A fitted model's guesses for possibly hypothetical materials.

YP(100)/triclinic HfZrO4(001) [baddeleyite (001)], lattice match 2; ML-r2SCAN+rVV10 with HSE06 band edges (remark: this method failed a lab check); Schottky barrier to the conduction band: 1.59 eV